Calculated results with some random noise added

At the approximate HSE06 hybrid DFT level, Ca at the Hf position complexed with Ca at the Hf position in monoclinic HfO2 (remark: the host may rearrange around Ca_Hf–Ca_Hf(-2)) shows an ε(2-/4-) − E_v of 1.64 eV.
At the approximate HSE06 hybrid DFT level, P at the Si position complexed with Ti at the Si position in 4H-SiC shows an ε(1+/0) − E_v of 2.92 eV.